Estimated by a model fitted to DFT

ML-estimated r2SCAN+rVV10 predicts that a hexagonal MgB2(10-11)/hexagonal Y5Ge3(10-10) junction has a work per unit area to separate the interface into two free surfaces of 2.8 J/m².

ML-estimated r2SCAN+rVV10 gives a cubic Ni3Ge(111)/cubic CaF2(111) junction (remark: this method failed a lab check: work of separation) a work per unit area to separate the interface into two free surfaces of 0.4 J/m².

ML-estimated r2SCAN+rVV10 gives R32 Ni3S2(10-11) on I4/mcm CuAl2(101) a work per unit area to separate the interface into two free surfaces of 1.9 J/m².

ML-estimated r2SCAN+rVV10 gives a pyrochlore Bi2Ru2O7(111)/rhombohedral Bi(0001) junction a work per unit area to separate the interface into two free surfaces of 0.6 J/m².

ML-estimated r2SCAN+rVV10 predicts that a cubic Bi2Sn2O7(110)/orthorhombic Rh2O3(001) junction has a work per unit area to separate the interface into two free surfaces of 1.2 J/m².

ML-estimated r2SCAN+rVV10 gives a cubic ScAl3(100)/tetragonal CdSiAs2(110) junction (remark: this method failed a lab check: work of separation) a work per unit area to separate the interface into two free surfaces of 1.5 J/m².

ML-estimated r2SCAN+rVV10 predicts that In(101)/Si-ended RuSi(111) (caesium chloride type) (remark: this method has passed no lab check, and failed one on pairs that react) has a reversible work per unit area to separate the interface into two free surfaces of 1.6 J/m².

ML-estimated r2SCAN+rVV10 gives P-6m2 NbN(10-10) on C2/m CoGe(001) a work per unit area to separate the interface into two free surfaces of 2.2 J/m².

ML-estimated r2SCAN+rVV10 predicts that P-6m2 MoP(0001) on P63/mmc BaNiO3(10-10) (remark: this method failed a lab check: work of separation) has a work per unit area to separate the interface into two free surfaces of 2.7 J/m².

ML-estimated r2SCAN+rVV10 gives Fm-3m PaN(111) on Pnma PtSi(100) a work per unit area to separate the interface into two free surfaces of 4.4 J/m².

ML-estimated r2SCAN+rVV10 predicts that Im-3m Cr(100) on Im-3m W(100) has a work per unit area to separate the interface into two free surfaces of 4.2 J/m².

ML-estimated r2SCAN+rVV10 predicts that a face-centered cubic Ag(110)/1T-PtTe2(0001) junction has a work per unit area to separate the interface into two free surfaces of 1.1 J/m².

ML-estimated r2SCAN+rVV10 gives a cubic Bi2Sn2O7(110)/hexagonal CdSe(11-20) junction a work per unit area to separate the interface into two free surfaces of 0.4 J/m².

ML-estimated r2SCAN+rVV10 predicts that a rutile RuO2(110)/trigonal Ge2As2Te5(0001) junction (remark: this method failed a lab check: work of separation) has a work per unit area to separate the interface into two free surfaces of 0.6 J/m².

ML-estimated r2SCAN+rVV10 predicts that a fluorite-type DyH2(110)/bcc Li(110) junction has a work per unit area to separate the interface into two free surfaces of 1.1 J/m².

ML-estimated r2SCAN+rVV10 gives a hexagonal NbSi2(10-10)/cubic KMgF3(110) junction (remark: this method failed a lab check: work of separation) a work per unit area to separate the interface into two free surfaces of 0.8 J/m².